Ni3Au2In2 (R-3m) by ML-r2SCAN meta-GGA => perceptual lightness L* 75.7
CaWS4 (Cmcm) by ML-r2SCAN meta-GGA => m_h* along c 1.60 m_0
Zr3TiSn (P21/c) by ML-r2SCAN meta-GGA => density of states at the Fermi energy 0.79 per eV per atom
TaCoRuIr (Pmmm) by ML-r2SCAN meta-GGA => elastic modulus c12 219 GPa
Ag2VO6As (P-1, No. 2), substitutional F impurity at the O site (F_O) by ML-HSE06 hybrid DFT (remark: further charges may be stable) => charge-state transition level (+/0) under the CBM 1.08 eV
ZrB2Te2N6 (P-1, No. 2) by ML-r2SCAN+rVV10 shifted to the HSE06 gap => index of refraction n for 589 nm light 2.76
BaCaCdAs2 (Cmc21), at 300 K by ML-r2SCAN+rVV10 => thermal diffusivity α (lattice only) 1.48 mm²/s
Ti3Al5Si3Ni4B2 (R3m) by ML-r2SCAN meta-GGA => product of resistivity and mean free path 25.7 ×10⁻¹⁶ Ω m²